Machine-learning estimates, not calculations

## Ca (001)/MoSi-terminated A15-structured Mo3Si (001) stack
ML-estimated r2SCAN+rVV10 results
remark: this method has passed no lab check, and failed one on pairs that react
W_sep: 2.23 J/m2

## hexagonal Ho (0001) with a cubic K (110) overlayer
ML-estimated r2SCAN+rVV10 results
W_sep: 0.72 J/m2

## cubic ZnRh2O4 (110) with a rhombohedral B6P (10-11) overlayer
ML-estimated r2SCAN+rVV10 results
W_sep: 3.51 J/m2

## Ir (001)/rutile-structured OsO2 (110) stack
ML-estimated r2SCAN+rVV10 results
remark: this method has passed no lab check, and failed one on pairs that react
W_sep: 2.74 J/m2

## P63/mmc SrAgP(10-10) on I4/mmm Ba3In2O6(001)
ML-estimated r2SCAN+rVV10 results
W_sep: 0.82 J/m2

## Pnnm PtGe2(110) on P6/mmm ZrB2(11-20)
ML-estimated r2SCAN+rVV10 results
W_sep: 2.72 J/m2

## hexagonal Nb4AlC3 (0001) with a cubic Mo (110) overlayer
ML-estimated r2SCAN+rVV10 results
W_sep: 5.04 J/m2

## Pbcn W2C(111) on Fm-3m YN(100)
ML-estimated r2SCAN+rVV10 results
remark: this method failed a lab check: work of separation
W_sep: 2.77 J/m2